Crystal	Space group	Case	Theory	Remark	Result
AlSbSe2S2	#4	(1 0 -4)-oriented surface	ML-r²SCAN	-	surface energy 0.2 J m-2
Si0.92Ca0.08O1.543N0.251 glass	-	-	ML-r2SCAN with HSE06's shift	a learned potential made the glass; this method failed a lab check	estimated Tauc gap 6.1 eV
4H-SiC (000-1)/IrTe2 interface	-	-	ML-r²SCAN	-	interface energy 1.1 J m-2
Na2Cu(CO3)2	#14	-	ML-r²SCAN	-	incompressibility 48 GPa